# Surrogate-model predictions for real and hypothetical materials (not simulated directly)

Compound & Symmetry & Case & Method & Remark & Result \\
\hline
InAs (indium arsenide) & F-43m, #216 & arsenic-on-indium antisite defect (As_In) & an ML model of the study of a defect (r2SCAN, against HSE06's band edges) & further charges may be stable & defect's formation energy in mid-gap, under the growth that favours it 0.95 eV \\
Ba3MgNb2O9(11-20) [P-3m1]/GaP(110) [F-43m] stack & - & - & ML-r2SCAN+rVV10 & this method failed a lab check & work of separation 1.08 J/m² \\
TaON & C2/m & W on Ta's site & ML-r2SCAN with HSE06 band edges & further charges may be stable & transition level above valence band (0/-1) 3.17 eV \\
CaF2(110) with a Ti(0001) overlayer & - & - & ML-r2SCAN+rVV10 with HSE06 band edges & - & electron barrier 2.59 eV \\
Cu5Cd2BeGe2Te10 & I-42m & (001) surface & ML-RPBE & - & adsorption energy of CO by RPBE -0.41 eV \\
Al12 Ba3 Se20 & Pmn21, #31 & (010)-oriented surface & ML-RPBE & - & adsorption energy of H by RPBE 0.07 eV \\
ScNb2C2 & Immm & (011) surface & ML-DFT-r2SCAN & - & work function 3.42 eV \\
Cs2MgF4 & I4/mmm & - & ML-r2SCAN+rVV10 & - & predicted band gap 7.18 eV \\
InAs1−xPx (x = 0.3125)/Al0.25Ga0.75As0.125Sb0.875 heterojunction, coherently strained to (001)-oriented GaAs & - & - & ML-HSE06+SOC & this method failed a lab check & hole barrier from the first layer into the second -0.74 eV \\
Dy1 H1 O7 Si3 & C2/c, #15 & - & ML-B3LYP & - & static dielectric constant 6.9 \\
amorphous Sm0.7Ba0.3O1.35/4H-SiC & - & - & ML-r2SCAN with hybrid band edges & a learned potential made the glass; this method failed a lab check; 4f levels left out & electron barrier -0.37 eV \\
SrTiF6 & R-3m & Al on Ti's site, in the growth that favours it most & ML-r2SCAN with HSE06 band edges & further charges may be stable & formation energy with Fermi level in mid gap -0.07 eV \\
non-crystalline As25Cd20S32Se23 & - & - & ML-r2SCAN with HSE06's shift & a learned potential made the glass; this method failed a lab check & predicted Tauc gap 1.74 eV \\
Cs1 Dy1 Ga2 S5 Te2 & P3m1, #156 & - & ML-r2SCAN and r2SCAN+rVV10 & - & static dielectric constant 10.1 \\
Al3 Cr1 Te4 & Pm, #6 & - & ML-r2SCAN+rVV10 & - & formation energy -0.34 eV/atom \\
Cd2 Dy1 O6 Rh1 & P-1, #2 & - & ML-DFT-r2SCAN & - & bulk modulus 151 GPa \\
MgPd contact on AlGaN2(0001) & - & - & ML-r2SCAN with HSE06 band edges & this method failed a lab check & electron barrier 1.89 eV \\
Ir1 Mo1 O5 & Cmce, #64 & (203)-oriented surface & ML-DFT-r2SCAN & - & work function 6.52 eV \\
O12 Pa1 Ta2 Tl3 & C2/c, #15 & (010)-oriented surface & ML-DFT-r2SCAN & - & surface energy 0.82 J/m2 \\
Ga1 S9 Sb1 Si3 Sr2 & Fdd2, #43 & - & ML-r2SCAN+rVV10 & - & formation energy -1.16 eV/atom \\
BaRh2F12 & P-1 & (100) surface, from the bulk band edges & ML-DFT-HSE06 & - & ionization potential 9.91 eV \\
Zr2Te3H16C14Cl4O2 & P-1 & - & ML-r2SCAN+rVV10 & - & hole mass 3.3 m_e \\
Cs4 Cu1 Gd1 P6 Ra1 Se15 & P-1, #2 & - & ML-r2SCAN+rVV10 and PBEsol & - & electronic permittivity 6.23 \\
C18H18N4Ga6 & P1 & - & ML-r2SCAN+rVV10 & - & formation energy -0.04 eV/atom \\
half-Heusler TmAuSn & - & - & ML-DFT-r2SCAN & without LO-TO splitting & highest zone-center phonon 140 cm-1 \\
BaSe3 (barium triselenide) & Pc, #7 & - & ML-r2SCAN+rVV10 & without LO-TO splitting & highest zone-center phonon 255 cm-1 \\
Ca4Ni4Ge3 & C2/c & - & ML-DFT-r2SCAN & - & plasma frequency 2.48 eV \\
MgY contact on Ge(111) & - & - & ML-DFT-r2SCAN & - & interface energy -1.68 J/m² \\
C7H5F2NO2 & P212121, #19 & (011)-oriented surface & ML-r2SCAN+rVV10 & - & ionization potential 6.24 eV \\
In3 Pd3 Rh1 Zn1 & P4/nmm, #129 & (101)-oriented surface & ML-DFT-r2SCAN & - & surface energy 1.19 J/m2 \\
Ge3 Pt2 & P-3m1, #164 & (10-10)-oriented surface & ML-DFT-r2SCAN & - & surface energy 0.72 J/m2 \\
Al4 B6 P10 Zr15 & P4/mnc, #128 & (103)-oriented surface & ML-DFT-r2SCAN & - & surface energy 1.81 J/m2 \\